Machine-learned estimates follow: all values approximate what the named method would give, and none is a calculation or measurement. Some random noise has been added.

Our estimated HSE estimate of the pairing energy (neutral defects, isolated defects minus complex) for H on S's site next to Nb on W's site in 2H-WS2 (P63/mmc) is 0.6 eV.
What does estimated r2SCAN+rVV10 give for the relaxed separation work (lower of the values for leaving the impurity on the film or on the substrate) of the Ir(001)-on-ZnO(10-10) (wurtzite type) interface carrying carbon at 11.9 atoms per nm² (remark: this method failed a lab check: a work of adhesion's change between two substrates)? about 1.6 J m-2.
Method: estimated HSE; property: vacancy-dopant cluster binding energy (amount by which the neutral cluster lies below all its isolated neutral parts); structure: a dopant-vacancy complex of composition Sn2As2V in diamond cubic Si (Fd-3m); value: 5.2 eV.
The predicted relaxed work of adhesion for Co(0001)/ThO2(111) (fluorite type) with nitrogen at a coverage of 1/3 ML between film and substrate (remark: this method failed a lab check: a work of adhesion's change between two substrates), using estimated r2SCAN+rVV10, is about 0.6 J m-2.
Question: For Mg on Si's site next to interstitial Ta in diamond cubic Si (Fd-3m), what is the binding energy for neutral defects (energy cost of separating the pair) in estimated HSE? Answer: about 2.2 eV.
Checked the estimated HSE E_b (positive if bound) for neutral pair from neutral constituents for Ru on Sn's site next to interstitial C in rutile SnO2 (P42/mnm) and got 1.94 eV.
Our estimated HSE estimate of the binding energy Eb for neutral pair from neutral constituents (energy released on pairing) for a pair made of a substitutional Cl atom and a substitutional Co atom (Cl(Si)–Co(Si)) in Si-I is 2.0 eV.
For the Bi(Si)–Hf(Si) complex in Si-I, estimated HSE gives the binding energy (energy released on pairing) for neutral pair from neutral constituents as about 1.33 eV.
If you need the segregation energy (dopant energy at the best interface site minus that inside the semiconductor) for iron at an interstitial site placed at the Tl (hcp)-on-Ge(111) interface (remark: an idealized interface), estimated r²SCAN gives -1.71 eV.
For one carbon atom in an interstitial position where Ca5Ge3 (relaxed from COD 1525750) meets Si(001) (remark: an idealized interface), the estimated r²SCAN interfacial segregation energy is about -2.97 eV.
